ML estimates for real and hypothetical materials:

amorphous Ta₀.₅₂In₀.₄₂Te₀.₀₆Ox was studied in ML-r²SCAN+rVV10 (remark: a learned potential made the glass), where its Young's modulus of elasticity equals 94 GPa.
Within ML-r²SCAN, CdTe₂ (P2₁/c, No. 14) (temperature: 300) is found to have an isotopically pure average lattice thermal conductivity at 300 K (r2SCAN, BTE) of 0.70 W m⁻¹ K⁻¹.
Within ML-r²SCAN, the (017) Ca₆Zn₂Sn surface (Immm, No. 71) is found to have a workfunction of 2.94 eV.
amorphous As₀.₅₂Se₀.₄₈ was studied in ML-HSE (remark: a learned potential made the glass), where its predicted energy gap excluding band tails equals 2.07 eV.
AgBeGaS₃ (P2₁, No. 4) was studied in ML-r²SCAN, where its average linear thermal expansion coefficient at 300 K equals 8.2 ppm/K.
Within ML-GW (G0W0@r²SCAN), Ba₃TiPb₂O₉ (Cmc2₁, No. 36) is found to have a predicted band-gap energy of 2.08 eV.
ordered K₀.₅Li₀.₅N (Pnma, No. 62) was studied in ML-r²SCAN, quasi-harmonic to first order, where its r²SCAN orientation-averaged coefficient of linear thermal expansion at 300 K equals 30.0 ppm/K.
Lu₇Ta₈SbO₃₂ (C2, No. 5) was studied in ML-r²SCAN, where its shear modulus G equals 73 GPa.
Within an ML model of the study of a defect (r²SCAN+rVV10, against HSE06's band edges), Zn on Si's site in SiSeS (P21/c) (remark: further charges may be stable) is found to have a defect formation enthalpy at mid-gap E_F under the growth conditions most favourable to the defect of 1.52 eV.
Within ML-r²SCAN, amorphous Se₀.₄₇Ge₀.₃₁Te₀.₁₉Zr₀.₀₃ (remark: a learned potential made the glass) is found to have an ε_s of 12.8.
Within ML-r²SCAN, TaMnP (Pnma, No. 62) is found to have a bulk resistivity at room temperature of 81 μΩ cm.
Within ML-r²SCAN+U, NaY₃Mn₂O₉ (P3̄m1, No. 164) is found to have a m_h* of 2.39 m0.